{"formula": "N24H20BK", "sg": "I-42m", "xc": "ML-r2SCAN+rVV10", "average electron effective mass [m0]": 3.6}